Task: estimate the ML-HSE06 result for C10H6F2N4 (P-1).
Answer: predicted bandgap energy 3.9 eV

Task: estimate the ML-HSE06 result for Ca4ZnF10 (I4/m, no. 87).
Answer: predicted bandgap energy 8.3 eV

Task: estimate the ML-HSE06 result for SrGeSe4O10 (P4/ncc, no. 130).
Answer: predicted bandgap energy 4.8 eV

Q: What does ML-HSE06 give for C18H16IS8 (P-1, no. 2)?
A: The predicted bandgap energy is 0.4 eV.

Task: estimate the ML-HSE06 result for BeHg2O3 (P4/mmm, no. 123).
Answer: predicted bandgap energy 0.6 eV

Q: What does ML-HSE06 give for Sr3ZrBi2Se8 (Fmmm, no. 69)?
A: The predicted bandgap energy is 1.4 eV.

Q: What does ML-HSE06 give for CsSrAsO4 (Pnma, no. 62)?
A: The predicted bandgap energy is 5.8 eV.

Q: What does ML-HSE06 give for ZnPdF4 (P21/c, no. 14)?
A: The predicted bandgap energy is 3.3 eV.

Q: What does ML-HSE06 give for Ag18Bi5CoSe18 (P1, no. 1)?
A: The predicted bandgap energy is 0.5 eV.

Q: What does ML-HSE06 give for CuTa2(SO4)2(WO3)2 (P-1, no. 2)?
A: The predicted bandgap energy is 1.3 eV.

Q: What does ML-HSE06 give for Mg(HSO4)2 (P1)?
A: The predicted bandgap energy is 8.0 eV.

Q: What does ML-HSE06 give for CdZnBe3S5 (P1, no. 1)?
A: The predicted bandgap energy is 4.2 eV.

Q: What does ML-HSE06 give for CsSrYTl2O4 (P-3m1)?
A: The predicted bandgap energy is 2.6 eV.

Q: What does ML-G0W0 with spin-orbit coupling give for Li2BaI4 (I422, no. 97)?
A: The predicted bandgap energy is 5.6 eV.

Q: What does ML-DD-r2SCANH with spin-orbit coupling give for NaNbO3 (Cmcm)?
A: The predicted bandgap energy is 4.0 eV.

Q: What does ML-HSE06 give for Rb2NaRhCl6 (P-3m1)?
A: The predicted bandgap energy is 3.4 eV.

Task: estimate the ML-HSE06 result for SrPt2O6 (P-31m, no. 162).
Answer: predicted bandgap energy 0.0 eV

Q: What does ML-HSE06 give for SrThGeO5 (C2/c, no. 15)?
A: The predicted bandgap energy is 5.5 eV.

Task: estimate the ML-HSE06 result for CsRbLi2Cd2Te4 (I-4m2, no. 119).
Answer: predicted bandgap energy 2.2 eV

Task: estimate the ML-HSE06 result for GeScO3 (P21/c, no. 14).
Answer: predicted bandgap energy 4.9 eV

Q: What does ML-HSE06 give for MgZr2S4 (P2/m, no. 10)?
A: The predicted bandgap energy is 0.0 eV.

Task: estimate the ML-HSE06 result for PtIF3 (C2/m, no. 12).
Answer: predicted bandgap energy 1.6 eV

Q: What does ML-HSE06 give for YPt5Cu (P4/mmm)?
A: The predicted bandgap energy is 0.0 eV.

Q: What does ML-HSE06 give for Ag16Fe8AlB7O32 (C2, no. 5)?
A: The predicted bandgap energy is 2.2 eV.